* monoclinic Be2Si3O8 (C2/m): ML-DFT-r2SCAN hole effective mass 2.24 m_0